Approximate values: calculated results with some random noise added.

The valence band offset (In$_{0.875}$Al$_{0.125}$P$_{0.3125}$Sb$_{0.6875}$ relative to Zn$_{0.8125}$Cd$_{0.1875}$Te) for the In$_{0.875}$Al$_{0.125}$P$_{0.3125}$Sb$_{0.6875}$/Zn$_{0.8125}$Cd$_{0.1875}$Te heterojunction, strained to CdSe$_{0.5}$Te$_{0.5}$ (110), according to approximate HSE06 with spin–orbit coupling, is 0.47 eV.
Modelling diffusion of interstitial N in BeO (P6$_3$mc, wurtzite, -3 charge state) with approximate r2SCAN, one finds that the E$_m$ (3D) is 3.16 eV.
Approximate HSE06 with spin–orbit coupling change in electron Schottky barrier height for the arsenic dopant replacing silicon at site 1 of atomic plane 4 (coordinated by 4 Si) at the interface between silicon and amorphous Mo$_{0.33}$Si$_{0.67}$, sample 1: about -0.7 eV.
The approximate r2SCAN+rVV10 with HSE06 band edges result for the valence band offset (ZnAl$_2$S$_4$ relative to BaNiO$_3$) of Fd-3m ZnAl2S4(100) on P63/mmc BaNiO3(11-20) is -0.33 eV.
The (-1/-2) level's depth below the conduction band minimum for the Mg$_{Si}$–V$_{N}$ complex in beta-Si$_3$N$_4$ (P6$_3$/m), according to approximate HSE06, is 1.69 eV.
This section concerns largely disordered Al3Zr on amorphous HfO2 with 2 O/nm² between them (remark: a learned potential made the glass), whose ideal work of separation with unrelaxed surfaces in approximate r2SCAN is about 2.5 J/m2.
For the Mg$_{C}$–H$_{i}$ complex in C (Fd-3m), the approximate r2SCAN binding energy of the complex for (Mg$_{C}$–H$_{i}$)′ formed from Mg$_{C}$′ + H$_{i}^{×}$ (positive = bound) is about 2.8 eV.
We consider H in Ni at 550 K, for which the approximate r2SCAN grain boundary segregation energy for the lowest-energy site is -0.4 eV.
Method: approximate HSE06; property: (0/-1) level's depth below the conduction band minimum; structure: the Nb$_{Hf}$–Zr$_{Hf}$ complex in monoclinic HfO$_2$; value: 1.08 eV.
We consider C substituting for Ge or Si at the interface between Si$_{0.5}$Ge$_{0.5}$ and the Ge(001) substrate (1.55×10¹⁴ cm⁻²) (remark: the alloy is an ordered stand-in), for which the approximate HSE06 energy for Ge-site substitution in the second Si$_{0.5}$Ge$_{0.5}$ atomic layer with respect to the main interfacial site is 0.08 eV.
If you need the binding energy of the complex for neutral defects (positive = bound) for the Mg$_{Ga}$–S$_{P}$ complex in GaP, approximate HSE06 gives about 2.83 eV.
We consider diffusion of the Zn$_{Ir}$-V$_{Ir}$ complex in Ir, for which the approximate r2SCAN E$_m$ (3D) is 2.61 eV.
Next is the O$_{F}$–F$_{i}$ complex in alpha-CaF$_2$ (remark: the host may rearrange around O_F(+1)), where approximate HSE06 puts the binding energy of the complex for (O$_{F}$–F$_{i}$)$^{×}$ formed from O$_{F}^{•}$ + F$_{i}$′ (positive = bound) at 2.13 eV.
